Surrogate-model predictions

formula & method & remark & result \\
\hline
P63/mcm Hf5Ge3(10-10) on Cmc21 SrBi2Ta2O9(100) & surrogate r2SCAN+rVV10 & this method failed a lab check: work of separation & separation work 4.07 J m-2 \\
L12 ThRh$_3$(100)/hexagonal Co(0001) interface & surrogate r2SCAN+rVV10 & - & separation work 4.16 J m-2 \\
CaF2-type NiSi$_2$(111)/hexagonal AuSn(0001) interface & surrogate r2SCAN+rVV10 & - & separation work 2.2 J m-2 \\
MnP-type PtSi(210) with a Re(0001) overlayer & surrogate r2SCAN+rVV10 & this method has passed no lab check, and failed one on pairs that react & ideal work of separation (W$_{sep}$) 3.31 J m-2 \\